AlMn4Pt15 (P4/mmm, tetragonal); ML-r2SCAN; product of resistivity and mean free path 10.3 ×10⁻¹⁶ Ω m²
Mg3AlZn3Cu (Pbam, orthorhombic); ML-r2SCAN; product of resistivity and mean free path 12.9 ×10⁻¹⁶ Ω m²
Cu4Zn3Sb (I4/mmm, tetragonal); ML-r2SCAN; product of resistivity and mean free path 11.9 ×10⁻¹⁶ Ω m²
Hf6RePb2 (P-62m); ML-r2SCAN; product of resistivity and mean free path 22.8 ×10⁻¹⁶ Ω m²
Ba2Rh3PdSi4 (P-4m2, tetragonal); ML-r2SCAN; product of resistivity and mean free path 15.2 ×10⁻¹⁶ Ω m²
CaTa2Al11Cr2Tc (Fm-3m, cubic); ML-r2SCAN; product of resistivity and mean free path 27.9 ×10⁻¹⁶ Ω m²
Ag2Ca3Sb (Cm); ML-r2SCAN; product of resistivity and mean free path 36.6 ×10⁻¹⁶ Ω m²
Nb2Sn (I4/mmm); ML-r2SCAN; product of resistivity and mean free path 14.8 ×10⁻¹⁶ Ω m²
TaZn35Ge9N14 (C2/c, monoclinic); ML-r2SCAN; product of resistivity and mean free path 66 ×10⁻¹⁶ Ω m²
Ag6TiRhSe8 (P-4m2, tetragonal); ML-r2SCAN; product of resistivity and mean free path 45.2 ×10⁻¹⁶ Ω m²
VMn11Ga2Mg2 (R-3m, rhombohedral); ML-r2SCAN; product of resistivity and mean free path 22.0 ×10⁻¹⁶ Ω m²
N4Rh2Cu (R-3m, rhombohedral); ML-r2SCAN; product of resistivity and mean free path 15.3 ×10⁻¹⁶ Ω m²
Pr4Mn7Al12Ge12Rh7 (P-1, triclinic); ML-r2SCAN; product of resistivity and mean free path 46.7 ×10⁻¹⁶ Ω m²
YRhGa (Imm2); ML-r2SCAN; product of resistivity and mean free path 16.6 ×10⁻¹⁶ Ω m²
Ba3InHf2O9 (P-3m1, trigonal); ML-r2SCAN; product of resistivity and mean free path 41.2 ×10⁻¹⁶ Ω m²
YIrAl4Ge2 (R-3m); ML-r2SCAN; product of resistivity and mean free path 24.6 ×10⁻¹⁶ Ω m²
TaAl2Pt3 (P4/mmm, tetragonal); ML-r2SCAN; product of resistivity and mean free path 10.7 ×10⁻¹⁶ Ω m²
ScPt6Bi2 (Immm, orthorhombic); ML-r2SCAN; product of resistivity and mean free path 19.2 ×10⁻¹⁶ Ω m²
Sr2Co4AgGe3 (P-4m2, tetragonal); ML-r2SCAN; product of resistivity and mean free path 26.7 ×10⁻¹⁶ Ω m²
EuPtAg4 (F-43m, cubic); ML-r2SCAN; product of resistivity and mean free path 17.3 ×10⁻¹⁶ Ω m²
Ac4P3Se (P63/mmc, hexagonal); ML-r2SCAN+rVV10; product of resistivity and mean free path 40.1 ×10⁻¹⁶ Ω m²
YFeRhP2 (I-4m2, tetragonal); ML-r2SCAN; product of resistivity and mean free path 21.0 ×10⁻¹⁶ Ω m²
Sc3SiAg4 (P4/mmm, tetragonal); ML-r2SCAN; product of resistivity and mean free path 15.6 ×10⁻¹⁶ Ω m²
ZrRh5Zn4 (P4/mmm, tetragonal); ML-r2SCAN; product of resistivity and mean free path 13.0 ×10⁻¹⁶ Ω m²
Sc3Ni2P4 (C2/m, monoclinic); ML-r2SCAN; product of resistivity and mean free path 25.9 ×10⁻¹⁶ Ω m²
CuSc6Br10 (P-1, triclinic); ML-r2SCAN+rVV10; product of resistivity and mean free path 66 ×10⁻¹⁶ Ω m²
RbNbUSe3 (Cmcm, orthorhombic); ML-r2SCAN+rVV10; product of resistivity and mean free path 87 ×10⁻¹⁶ Ω m²
LaTiPoGe2 (I-4m2, tetragonal); ML-r2SCAN; product of resistivity and mean free path 34.0 ×10⁻¹⁶ Ω m²
NbRu2Zn (P4/mmm, tetragonal); ML-r2SCAN; product of resistivity and mean free path 11.5 ×10⁻¹⁶ Ω m²
La6Pt5Cu (P-1, triclinic); ML-r2SCAN; product of resistivity and mean free path 19.2 ×10⁻¹⁶ Ω m²
La4NiSn8Pt3Rh4 (P4/mmm); ML-r2SCAN; product of resistivity and mean free path 18.0 ×10⁻¹⁶ Ω m²
Ta2Ti (I4/mcm, tetragonal); ML-r2SCAN; product of resistivity and mean free path 10.8 ×10⁻¹⁶ Ω m²